Estimates for ideal, clean interfaces

film of I4/mcm Mo<sub>5</sub>Si<sub>3</sub>(110) on Fm-3m Al(110) by estimated r2SCAN+rVV10 -> work of separation 3.25 J/m²
Fddd TiSi2(111) on C2/m Al2O3(100) by estimated r2SCAN+rVV10 (remark: this method failed a lab check: work of separation) -> work of separation 0.33 J/m²